Approximate values: calculated results with some random noise added.

Modelling Tl in place of Ge or Si at the interface of Si0.5Ge0.5 on Si(110) (1.19×10¹⁴ per cm²) (remark: the alloy is an ordered stand-in) with approximate HSE06, one finds that the ΔE_seg (bulk Si → interface) is about -0.27 eV.
When the Mg_Si–S_O pair in alpha-quartz silicon(IV) oxide is treated with approximate r2SCAN, the (+2/0) transition level above the valence band is about 2.35 eV.
The approximate r2SCAN result for the E_seg (relative to bulk In0.25Ga0.75N) of Cd in place of Ga or In at the interface of In0.25Ga0.75N on GaN(0001) (2.85×10¹⁴ per cm²) (remark: a nearly equal site gives another shift) is about 0.05 eV.
Approximate HSE06 puts the migration barrier for 3D percolation for Au migration by the interstitial mechanism in In2O3 (Ia-3, bixbyite, charge +3) at 1.23 eV.
Approximate HSE06 predicts the VBM of Si relative to Si0.75Ge0.25 for the interface of Si on Si0.75Ge0.25(001) (remark: the alloy is an ordered stand-in) to be -0.1 eV.
The approximate HSE06 functional places the maximum E_saddle among steps that move the dopant for diffusion of N-site O via N vacancies in zinc blende boron nitride (q = +2) (remark: The guest and the vacancy have formal charges of one sign, so they may repel, and be kept together only by the definition) at 5.8 eV.
Entry for a Sc (0001) contact to single-layer MoSe2: approximate r2SCAN+rVV10 unrelaxed work of adhesion = 2.7 J m-2.
Within approximate HSE06, the substitutional impurity energy on the arsenic site in the bulk region of In0.5Ga0.5As, referenced to the principal interface site for substitutional Se on the As site at the In0.5Al0.5As/In0.5Ga0.5As(001) interface (1.44×10¹⁴ per cm²) comes to about -0.03 eV.
In the case of a V_O center in alpha-tin(II) oxide, the (+2/0) transition level above the valence band from approximate r2SCAN is about -0.1 eV.
The approximate HSE06 value of the E_bind (positive means attraction) for neutral pair from neutral constituents for the N_Se–V_Zn pair in zinc monoselenide (remark: the host may rearrange around N_Se–v_Zn(0); N_Se–v_Zn can rearrange into a lower defect) is about 0.5 eV.
Estimated Gibbs free energy of grain boundary segregation for Mo alloyed with In (T = 750 K) (approximate r2SCAN): -0.90 eV.
What does approximate HSE06 give for the E_seg (relative to bulk In0.5Al0.5As) of Ge substituting for Al, Ga or In at the In0.5Al0.5As/In0.5Ga0.5As(001) interface (1.44×10¹⁴ per cm²)? -0.1 eV.
